README: all listed values are machine-learned estimates of what the stated method would give and should not be cited as calculations or measurements. Some random noise has been added.

For a system consisting of a complex of a vacant Si site and a substitutional Cu impurity at the Ge site in zinc-blende SiGe (an ordered alloy), the estimated HSE06 binding energy (positive if they attract) (between neutral defects) is 1.3 eV.
If estimated r²SCAN is used for the Cl interstitial in the interfacial region of NiSi2/Si(110) (remark: an idealized interface), the resulting interfacial segregation energy (energy at the preferred interface site, taking the semiconductor interior as zero) is -2.0 eV.
Using estimated HSE06, we find that the binding energy of the added interstitial for the complex formed when the Ru interstitial joins the vacancy-centred Si3V cluster in diamond-cubic Ge (Fd-3m) (remark: all defects neutral) is 5.0 eV.
Next is Li(110) in contact with Mo2C(111) across an interface containing O impurities at 9.2e14 cm⁻² (remark: this method has passed no lab check, and failed one on pairs that react), where estimated r2SCAN+rVV10 puts the relaxed film-substrate work of separation at 1.2 J m⁻².
Within the estimated r²SCAN approximation, the work of separation (relaxed, with the impurity staying on whichever surface gives the lower energy) for the Pb(001)/Sn-terminated Zr2SnC(0001) stack with an amount of B equivalent to 1.27 ML between the layers (remark: not checked against measurements) takes the value about 0.6 J m⁻².
What does estimated r²SCAN give for the segregation energy (energy change on moving the dopant from inside the semiconductor to its most stable interface site) of an interstitial Ta atom placed at the Hf5Ge3-on-Si(111) interface (remark: an idealized interface)? -3.6 eV.
Within estimated r2SCAN+rVV10, the relaxed work of separation for Ir(111) in contact with rock salt-structured TaN(001) across an interface containing 0.80 ML of Cl (remark: this method has passed no lab check, and failed one on pairs that react) comes to 0.9 J m⁻².
When a complex of Ta on the Ge site and Ba on the Si site in zinc-blende SiGe (an ordered alloy) is treated with estimated HSE06, the E_bind for neutral pair from neutral constituents (positive means attraction) is 2.8 eV.
